# Output of a DFT surrogate for materials that may not exist (not simulated directly)

[ML-r2SCAN+rVV10] NdCd(100) [Pm-3m]/Sr2TiO4(001) [I4/mmm] interface (remark: this method failed a lab check): ideal work of separation (W_sep) = 1.63 J/m^2
[ML-r2SCAN+rVV10] ZrTe2(0001) [P-3m1]/AlGaAs2(100) [P-4m2] [zincblende (110)] interface (remark: this method failed a lab check): ideal work of separation (W_sep) = 0.22 J/m^2
[ML-r2SCAN+rVV10] Fm-3m SrO(100) on C2/c CaAl4O7(110) (remark: this method failed a lab check): ideal work of separation (W_sep) = 1.67 J/m^2
[ML-r2SCAN+rVV10] CaO(100) [Fm-3m]/PbTiO3(100) [Pm-3m] interface (remark: this method failed a lab check): ideal work of separation (W_sep) = 1.33 J/m^2
[ML-r2SCAN+rVV10] P-3m1 Pr2O2Se(01-11) on F-43m ZnSe(110) (remark: this method failed a lab check): ideal work of separation (W_sep) = 0.52 J/m^2
[ML-r2SCAN+rVV10] Ti(0001) [P6_3/mmc]/CdP2(100) [Pna2_1] interface (remark: this method failed a lab check): ideal work of separation (W_sep) = 2.63 J/m^2
[ML-r2SCAN+rVV10] HfIr3(111) [Pm-3m]/Ta2Si(112) [I4/mcm] interface (remark: this method failed a lab check): ideal work of separation (W_sep) = 5.15 J/m^2
[ML-r2SCAN+rVV10] I4/mcm Zr2Si(101) on Fm-3m TaC(100) (remark: this method failed a lab check): ideal work of separation (W_sep) = 2.79 J/m^2
[ML-r2SCAN+rVV10] Ca4Sb2O(001) [I4/mmm]/Cu2O(110) [Pn-3m] interface (remark: this method failed a lab check): ideal work of separation (W_sep) = 1.73 J/m^2
[ML-r2SCAN+rVV10] MnPS3(001) [C2/m]/CuGaSe2(110) [I-42d] interface, fit 2 (remark: this method failed a lab check): ideal work of separation (W_sep) = 0.24 J/m^2
[ML-r2SCAN+rVV10] Ni3P(101) [I-4]/LaPb3(110) [Pm-3m] interface (remark: this method failed a lab check): ideal work of separation (W_sep) = 2.31 J/m^2
[ML-r2SCAN+rVV10] Pm-3m SrTiO3(100) on Cmme Pb2OClF(001) (remark: this method failed a lab check): ideal work of separation (W_sep) = 0.90 J/m^2
[ML-r2SCAN+rVV10] YZn(100) [Pm-3m]/VB2(10-11) [P6/mmm] interface (remark: this method failed a lab check): ideal work of separation (W_sep) = 3.19 J/m^2
[ML-r2SCAN+rVV10] CaCd2As2(0001) [P-3m1]/Os(0001) [P6_3/mmc] interface (remark: this method failed a lab check): ideal work of separation (W_sep) = 2.18 J/m^2
[ML-r2SCAN+rVV10] TiN(100) [Fm-3m]/LaMg2(110) [Fd-3m] interface, fit 4 (remark: this method failed a lab check): ideal work of separation (W_sep) = 1.55 J/m^2
[ML-r2SCAN+rVV10] P63mc Ru7B3(11-20) on Cmcm YGe(010) (remark: this method failed a lab check): ideal work of separation (W_sep) = 3.79 J/m^2
[ML-r2SCAN+rVV10] Sb2Te3(0001) [R-3m]/CoAl(100) [Pm-3m] interface (remark: this method failed a lab check): ideal work of separation (W_sep) = 2.91 J/m^2
[ML-r2SCAN+rVV10] MgF2(110) [P4_2/mnm]/CdF2(110) [Fm-3m] interface, fit 3 (remark: this method failed a lab check): ideal work of separation (W_sep) = 0.87 J/m^2
[ML-r2SCAN+rVV10] Sb2S3(100) [Pnma]/SrY2O4(001) [Pnma] interface (remark: this method failed a lab check): ideal work of separation (W_sep) = 0.64 J/m^2
[ML-r2SCAN+rVV10] CuAl(10-1) [C2/m]/Ni3Se2(01-12) [R32] interface (remark: this method failed a lab check): ideal work of separation (W_sep) = 2.00 J/m^2
[ML-r2SCAN+rVV10] Co2FeAl(100) [Fm-3m]/Ti(0001) [P6_3/mmc] interface (remark: this method failed a lab check): ideal work of separation (W_sep) = 5.65 J/m^2
[ML-r2SCAN+rVV10] CaCO3(10-11) [R-3c]/AlGaN2(100) [Pmc2_1] [wurtzite (11-20)] interface, fit 3 (remark: this method failed a lab check): ideal work of separation (W_sep) = 1.14 J/m^2
[ML-r2SCAN+rVV10] Cu(100) [Fm-3m]/Ge2Sb2Te5(0001) [P-3m1] interface (remark: this method failed a lab check): ideal work of separation (W_sep) = 1.21 J/m^2
[ML-r2SCAN+rVV10] Ru(0001) [P6_3/mmc]/GaAs(110) [F-43m] interface (remark: this method failed a lab check): ideal work of separation (W_sep) = 2.65 J/m^2
[ML-r2SCAN+rVV10] Fm-3m YP(100) on F-43m GaP(100), fit 2 (remark: this method failed a lab check): ideal work of separation (W_sep) = 1.20 J/m^2
[ML-r2SCAN+rVV10] SrTiO3(100) [Pm-3m]/Ba2MgMoO6(100) [Fm-3m] interface (remark: this method failed a lab check): ideal work of separation (W_sep) = 2.84 J/m^2
[ML-r2SCAN+rVV10] TiO2(101) [I4_1/amd]/Ba2PCl(0001) [R-3m] interface (remark: this method failed a lab check): ideal work of separation (W_sep) = 0.56 J/m^2
[ML-r2SCAN+rVV10] SrSiO3(10-1) [C2/c]/Al2TiO5(010) [Cmcm] interface (remark: this method failed a lab check): ideal work of separation (W_sep) = 0.95 J/m^2
[ML-r2SCAN+rVV10] KTaO3(100) [Pm-3m]/Ca3WO6(001) [P2_1/c] interface (remark: this method failed a lab check): ideal work of separation (W_sep) = 1.18 J/m^2
[ML-r2SCAN+rVV10] P-3m1 Ti2O(0001) on Fm-3m CaS(100) (remark: this method failed a lab check): ideal work of separation (W_sep) = 1.33 J/m^2
[ML-r2SCAN+rVV10] YScO3(100) [Pnma]/Sr4As2O(001) [I4/mmm] interface (remark: this method failed a lab check): ideal work of separation (W_sep) = 0.95 J/m^2
[ML-r2SCAN+rVV10] ZnS(110) [F-43m]/GaSe(0001) [P-6m2] interface (remark: this method failed a lab check): ideal work of separation (W_sep) = 0.24 J/m^2